compound; space group; system; method; surface energy σ [J m⁻²]
titanium chromium nickel antimonide (Ti2CrNiSb2); #11; (11-2)-oriented surface; ML-r2SCAN+rVV10; 1.47
HfInNb2 intermetallic; #216; (310)-oriented surface; ML-DFT (PBEsol); 1.94
Pt2Pd9IrZn9Al3; #164; (10-14)-oriented surface; ML-DFT (r2SCAN); 1.52
yttrium tantalum boride (YTaB4); #191; (11-24)-oriented surface; ML-DFT (r2SCAN); 2.59
URe2; Cmcm; (112) surface; ML-DFT (r2SCAN); 2.42
MnCoSi; Pnma; (102) surface; ML-DFT (r2SCAN); 2.18
ordered Hg0.2Cd0.8S; #82; (310)-oriented surface; ML-r2SCAN+rVV10; 0.59
hafnium scandium fluoride (HfScF); #129; (103)-oriented surface; ML-DFT (r2SCAN); 1.18
SrRh intermetallic; #221; (111)-oriented surface; ML-DFT (r2SCAN); 0.71
cadmium arsenide (CdAs); #61; (111)-oriented surface; ML-DFT (r2SCAN); 0.49
calcium stannate (CaSnO3); #148; (10-10)-oriented surface; ML-DFT (r2SCAN); 1.27
cadmium indium sulfide (CdIn2S4); #160; (11-20)-oriented surface; ML-r2SCAN+rVV10; 0.57
MnF2; Pa-3; (111) surface; ML-DFT (r2SCAN); 0.55
RbGe2SiP3; #2; (11-2)-oriented surface; ML-r2SCAN+rVV10; 0.48
ordered Hf1.5Zr0.5Co; #26; (110)-oriented surface; ML-DFT (r2SCAN); 1.95
Mg3Rh4Ga intermetallic; #166; (01-15)-oriented surface; ML-DFT (r2SCAN); 1.92